Surrogate-model predictions for known or invented materials.

| Crystal | Theory | Remark | Result |
|---|---|---|---|
| R-3m NaTlO2(10-14) on F-43m InP(100) | ML-r2SCAN+rVV10 with HSE06 band edges | - | valence-band offset (NaTlO₂ minus InP) -1.69 eV |
| HfO₂(110) [Fm3̄m]/KErTe₂(101̄4) [R3̄m] heterojunction | ML-r2SCAN+rVV10 with HSE06 band edges | 4f levels left out | valence-band offset (HfO₂ minus KErTe₂) -3.36 eV |
| CaCN₂(112̄0) [R3̄m]/CuInS₂(110) [I4̄2d] heterojunction, coincidence cell 2 | ML-r2SCAN+rVV10 with HSE06 band edges | - | valence-band offset (CaCN₂ minus CuInS₂) -1.39 eV |
| Bi₂OS₂(001) [P4/nmm]/Si₂CN₄(100) [Aea2] heterojunction | ML-r2SCAN+rVV10 with HSE06 band edges | - | valence-band offset (Bi₂OS₂ minus Si₂CN₄) 1.10 eV |
| KH(100) [Fm3̄m]/ZnSb₂O₆(101) [P4₂/mnm] heterojunction | ML-r2SCAN+rVV10 with HSE06 band edges | - | valence-band offset (KH minus ZnSb₂O₆) 1.77 eV |
| LiF(100) [Fm3̄m]/K₂O(111) [Fm3̄m] heterojunction | ML-r2SCAN+rVV10 with HSE06 band edges | - | valence-band offset (LiF minus K₂O) -6.34 eV |
| P-3m1 Mg3Sb2(0001) on P4mm SrTiO3(110), fit 2 | ML-r2SCAN+rVV10 with HSE06 band edges | - | valence-band offset (Mg₃Sb₂ minus SrTiO₃) 3.38 eV |
| P63/mmc InSe(0001) on P63mc MgTe(10-10) | ML-r2SCAN+rVV10 with HSE06 band edges | - | valence-band offset (InSe minus MgTe) 0.04 eV |
| GaN(101̄0) [P6₃mc]/BaTiSi₃O₉(0001) [P6̄c2] heterojunction | ML-r2SCAN+rVV10 with HSE06 band edges | - | valence-band offset (GaN minus BaTiSi₃O₉) 1.34 eV |
| ZnF₂(100) [P4₂/mnm]/HfO₂(110) [Fm3̄m] heterojunction, coincidence cell 2 | ML-r2SCAN+rVV10 with HSE06 band edges | - | valence-band offset (ZnF₂ minus HfO₂) -1.65 eV |
| R-3m KLaTe2(10-11) on Pnma SrZrO3(001) | ML-r2SCAN+rVV10 with HSE06 band edges | - | valence-band offset (KLaTe₂ minus SrZrO₃) 2.58 eV |
| BAs(110) [F4̄3m]/Ga₂AsP(001) [P4̄m2] [zincblende (100)] heterojunction, coincidence cell 4 | ML-r2SCAN+rVV10 with HSE06 band edges | - | valence-band offset (BAs minus Ga₂AsP) 0.19 eV |